1. double perovskite La2CoPtO6: ML-HSE06 electronic contribution to the dielectric constant 5.36
2. Ti2Ni2AlSb (space group I-42d, no. 122): ML-r2SCAN electronic contribution to the dielectric constant 22.2
3. LaGeF7 (space group P21/c): ML-r2SCAN electronic contribution to the dielectric constant 2.20
4. Mg2SnS4 (space group Fd-3m, no. 227): ML-r2SCAN high-frequency dielectric constant ε∞ (r2SCAN) 5.68
5. copper pyrophosphate (space group P-1, no. 2): ML-r2SCAN electronic contribution to the dielectric constant 3.46
6. Cs2Sr3Br8 (space group C2/m, no. 12): ML-r²SCAN and r²SCAN+rVV10 electronic contribution to the dielectric constant 2.51
7. NaTl2LaS3 (space group P2_1/m, no. 11): ML-r2SCAN high-frequency dielectric constant ε∞ (r2SCAN) 6.20
8. Ag2S (space group Pn-3m): ML-r2SCAN electronic contribution to the dielectric constant 5.48
9. KDyGeS4 (space group C2/c, no. 15): ML-r²SCAN+rVV10 and HSE06 electronic contribution to the dielectric constant 4.47
10. Ca2SbAsO7 (space group C2, no. 5): ML-r2SCAN high-frequency dielectric constant ε∞ (r2SCAN) 3.41
11. Si2As2SO (space group P1, no. 1): ML-r²SCAN and r²SCAN+rVV10 electronic contribution to the dielectric constant 6.32
12. Ag2CdSiSe4 (space group I-42m): ML-r²SCANh electronic contribution to the dielectric constant 6.54
13. BiCoMn2O6 (space group Pbcm): ML-HSE06 electronic contribution to the dielectric constant 6.51
14. Ni2GeS4 (space group R-3, no. 148): ML-HSE06 electronic contribution to the dielectric constant 8.4
15. Nd2HfS5 (space group Pnma, no. 62): ML-r2SCAN high-frequency dielectric constant ε∞ (r2SCAN) 7.93
16. vanadium pentasulfide (space group P4_2/mbc, no. 135): ML-r²SCAN+U electronic contribution to the dielectric constant 8.9
17. CaSc2CdO5 (space group Pm, no. 6): ML-HSE06 electronic contribution to the dielectric constant 4.06
18. Cs16Na24Zr2Ti3Sb20 (space group Fd-3m): ML-r2SCAN electronic contribution to the dielectric constant 6.41
19. Zr2N2Te (space group I4/mmm, no. 139): ML-r2SCAN electronic contribution to the dielectric constant 10.8
20. ZnMg3O4 (space group I-42m, no. 121): ML-r2SCAN high-frequency dielectric constant ε∞ (r2SCAN) 3.07
21. CaBr2Cl (space group C2, no. 5): ML-r²SCANh electronic contribution to the dielectric constant 3.05
22. AlGaTeSeS (space group P6_3mc, no. 186): ML-HSE06 electronic contribution to the dielectric constant 6.48
23. YPO4 (space group P21/c): ML-HSE06 electronic contribution to the dielectric constant 3.13
24. BaNiF5 (space group Immm, no. 71): ML-HSE06 electronic contribution to the dielectric constant 2.61
25. Lu2SnO4 (space group Pmmn, no. 59): ML-r2SCAN high-frequency dielectric constant ε∞ (r2SCAN) 4.83
26. BaAg2SiSeS3 (space group Cm, no. 8): ML-r2SCAN high-frequency dielectric constant ε∞ (r2SCAN) 5.86
27. lithium metatitanate (space group C2/m, no. 12): ML-r2SCAN electronic contribution to the dielectric constant 4.43
28. Rb6Sc3Nb4B3O22 (space group P-3m1): ML-r2SCAN electronic contribution to the dielectric constant 3.82
29. BaCeCrN4 (space group P1, no. 1): ML-r2SCAN electronic contribution to the dielectric constant 8.8
30. zinc hexafluoroantimonate (space group P-1, no. 2): ML-HSE06 electronic contribution to the dielectric constant 2.16
31. K4SnSb2F14 (space group P2_12_12_1, no. 19): ML-r²SCAN0 electronic contribution to the dielectric constant 2.09
32. RaAg2SiS4 (space group P2_12_12_1, no. 19): ML-r2SCAN high-frequency dielectric constant ε∞ (r2SCAN) 5.47